Surrogate-model predictions (not calculations):

MgCd3Se2S2 in P-1, evaluated at temperature T = 300 K by ML-r2SCAN meta-GGA => isotopically pure κph 4.2 W/mK
Ag3TaSe3S in R3m, evaluated at temperature T = 300 K by ML-r2SCAN+rVV10 => isotopically pure κph 1.54 W/mK
Li2AgIn3Te6 in I-4m2, temperature: 300 by ML-r2SCAN+rVV10 => r2SCAN-BTE orientationally averaged lattice thermal conductivity at 300 K in the isotopically pure limit 2.13 W/mK
ScAsO3 in R3m, temperature: 300 by ML-r2SCAN+rVV10 => r2SCAN-BTE orientationally averaged lattice thermal conductivity at 300 K in the isotopically pure limit 12.8 W/mK
ZrSiGeS6 in P63/m by ML-r2SCAN+rVV10 => r2SCAN-BTE orientationally averaged lattice thermal conductivity at 300 K in the isotopically pure limit 3.9 W/mK
Mn2RhO6 in P3m1, evaluated at temperature T = 300 K by ML-r2SCAN+U => isotopically pure κph 60 W/mK
LiRhTiO4 in Imma by ML-r2SCAN meta-GGA => r2SCAN-BTE orientationally averaged lattice thermal conductivity at 300 K in the isotopically pure limit 12.6 W/mK
KSmCdPo3 in Cmcm by ML-r2SCAN meta-GGA => r2SCAN-BTE orientationally averaged lattice thermal conductivity at 300 K in the isotopically pure limit 0.70 W/mK
K2PbTeO6 in P-31c, evaluated at temperature T = 300 K by ML-r2SCAN meta-GGA => isotopically pure κph 3.4 W/mK
RbK2IrH6 in Fm-3m by ML-r2SCAN+rVV10 => r2SCAN-BTE orientationally averaged lattice thermal conductivity at 300 K in the isotopically pure limit 4.3 W/mK
Nd3SbO7 in Cmcm by ML-r2SCAN meta-GGA => r2SCAN-BTE orientationally averaged lattice thermal conductivity at 300 K in the isotopically pure limit 2.40 W/mK
CsAlTeS in Cc, temperature: 300 by ML-r2SCAN meta-GGA => r2SCAN-BTE orientationally averaged lattice thermal conductivity at 300 K in the isotopically pure limit 0.70 W/mK
CdPd(CO3)2 in R-3, evaluated at temperature T = 300 K by ML-r2SCAN meta-GGA => isotopically pure κph 5.8 W/mK
NaGa3SnAs4 in Cm, temperature: 300 by ML-r2SCAN+rVV10 => r2SCAN-BTE orientationally averaged lattice thermal conductivity at 300 K in the isotopically pure limit 3.7 W/mK
Ca15PoS14 in P-3m1, evaluated at temperature T = 300 K by ML-r2SCAN meta-GGA => isotopically pure κph 6.4 W/mK
Sr2Cu2ThPo5 in C2/m by ML-r2SCAN+rVV10 => r2SCAN-BTE orientationally averaged lattice thermal conductivity at 300 K in the isotopically pure limit 0.94 W/mK
MgGeTe2 in Pmc21, evaluated at temperature T = 300 K by ML-r2SCAN meta-GGA => isotopically pure κph 3.5 W/mK
Sr2TaN3 in Cmce, evaluated at temperature T = 300 K by ML-r2SCAN meta-GGA => isotopically pure κph 2.87 W/mK
NaLiVAsF12 in I-4, evaluated at temperature T = 300 K by ML-r2SCAN meta-GGA => isotopically pure κph 0.69 W/mK
YIn3Sb3AsSe12 in P-1 by ML-r2SCAN+rVV10 => r2SCAN-BTE orientationally averaged lattice thermal conductivity at 300 K in the isotopically pure limit 0.64 W/mK
Sc2Nb3FeNi6O18 in Pnma, evaluated at temperature T = 300 K by ML-r2SCAN+U => isotopically pure κph 5.2 W/mK
Cs4NaAgBi2 in C2/m by ML-r2SCAN+rVV10 => r2SCAN-BTE orientationally averaged lattice thermal conductivity at 300 K in the isotopically pure limit 0.40 W/mK
Pb4Sn2TaAsO13 in Pmn21 by ML-r2SCAN meta-GGA => r2SCAN-BTE orientationally averaged lattice thermal conductivity at 300 K in the isotopically pure limit 1.10 W/mK
Rb2NiWS4 in Fddd, at 300 K by ML-r2SCAN meta-GGA => isotopically pure κph 1.01 W/mK